Surrogate-model predictions

WC(10-11) on a Fe3Al2Si4(010) substrate by ML-predicted r2SCAN+rVV10 → interface separation energy 3.98 J/m^2